Within ML-r2SCAN+rVV10 with HSE06 band edges, TiN(001) on CaWO4(112) (scheelite structure) is found to have an electron barrier of 0.6 eV. Within ML-r2SCAN+rVV10 with HSE06 band edges, SrO(001) covered by Sn(100) is found to have an electron barrier of 2.0 eV.